## BaMgPt (Pnma)
ML-r²SCAN results
lowest Drude plasma frequency: 2.76 eV

## Au4AlP10 (R3m)
ML-r²SCAN results
lowest Drude plasma frequency: 1.75 eV